Machine-learning estimates, not calculations

Q: What does estimated r2SCAN+rVV10 give for C2/m TaSb₂ (10-1) on a C2/c ZnSiO₃ (100) substrate (remark: this method failed a lab check: work of separation)?
A: The separation work is 0.53 J/m².

Task: estimate the estimated r2SCAN+rVV10 result for P2₁/m ZrTe₃ (001) on a Fm-3m CaSe (100) substrate (remark: this method failed a lab check: work of separation).
Answer: separation work 0.31 J/m²

Task: estimate the estimated r2SCAN+rVV10 result for Ibam Ti₆Ge₅ (011) on a Pm-3m BaMoO₃ (110) substrate.
Answer: separation work 2.62 J/m²

Q: What does estimated r2SCAN+rVV10 give for Pm-3m TmIn₃ (110) on a Pbcn Mo₂C (111) substrate?
A: The separation work is 3.16 J/m².

Q: What does estimated r2SCAN+rVV10 give for Pm-3m LaPb₃ (100) on a P2/c ScNbO₄ (010) substrate (remark: this method failed a lab check: work of separation)?
A: The separation work is 1.21 J/m².

Q: What does estimated r2SCAN+rVV10 give for Pm-3m PrCd (111) on a Fd-3m LaMg₂ (111) substrate?
A: The separation work is 1.75 J/m².

Task: estimate the estimated r2SCAN+rVV10 result for Cmcm ZrSi₂ (010) on a R-3m KLaO₂ (10-14) substrate (remark: this method failed a lab check: work of separation).
Answer: separation work 2.08 J/m²

Task: estimate the estimated r2SCAN+rVV10 result for C2/m Nb₂Se (001) on a Pnma NiGe (001) substrate.
Answer: separation work 1.32 J/m²

Q: What does estimated r2SCAN+rVV10 give for Fm-3m YSe (100) on a Pm-3m ZrRh₃ (110) substrate?
A: The separation work is 2.68 J/m².

Task: estimate the estimated r2SCAN+rVV10 result for Ccce AuSn4(001) on P3121 BaZnO2(10-10) (remark: this method failed a lab check: work of separation).
Answer: separation work 0.95 J/m²

Q: What does estimated r2SCAN+rVV10 give for P6₃/mmc Ru (0001) on an I4/mmm Th₂N₂Te (101) substrate (remark: this method failed a lab check: work of separation)?
A: The separation work is 1.47 J/m².

Q: What does estimated r2SCAN+rVV10 give for Fm-3m Pt (110) on a Fm-3m BaO (100) substrate (remark: this method failed a lab check: work of separation)?
A: The separation work is 1.92 J/m².